ML estimates for possibly hypothetical materials (not simulated directly)

ML-r²SCAN+rVV10 predicts that Gd8Se7S5 (#44) has an incompressibility of 64 GPa.
ML-r2SCAN meta-GGA gives a V3Pt gate electrode on ZrO2 (remark: a learned potential made the glass) an unrelaxed work of adhesion of 3.38 J m⁻².
ML-evGW0 predicts that AgBi5P6S23 (#14) has a predicted band gap of 2.73 eV.
ML-r2SCAN meta-GGA gives the interchange of one Cu atom and one V atom in VCu5 (#123) (charge: 0) an energy required to interchange two atoms on nearby lattice sites of 0.20 eV.
ML-RPBE predicts that the (101) face of SrNiPdGe2 (#119) has a DFT-RPBE OH adsorption energy of -0.89 eV.
ML-r²SCAN+rVV10 predicts that a monoclinic Ta2O5(110)/tetragonal ThOSe(001) stack (remark: this method failed a lab check) has a W_sep of 0.51 J m⁻².
ML-r²SCAN+rVV10 gives amorphous Sr0.59Ti0.36Ta0.05O1.435 (remark: a learned potential made the glass) an energy of formation from the elements of -3.33 eV per atom.
ML-r2SCAN meta-GGA predicts that K3Cd2SbO6 (C2/m) has a predicted band gap of 2.37 eV.
ML-r²SCAN with HSE06 band edges predicts that Nb on Hf's site in Hf2N2S (Immm) (remark: further charges may be stable) has a charge-state transition level (−1/0) referenced to the VBM of 2.50 eV.
ML-r2SCAN meta-GGA gives Cs and Sb on each other's sites in Cs6Ni3Sb2P4 (Cmcm) (charge: 0) an energy required to interchange two atoms on nearby lattice sites of 2.39 eV.
ML-r2SCAN meta-GGA predicts that Ta2AuCu (#99) has a rigidity modulus of 61 GPa.
ML-r²SCAN+U gives BaCaMo2O8 (I-4m2) (at 300 K) an isotopically pure κ_ph of 1.48 W/m-K.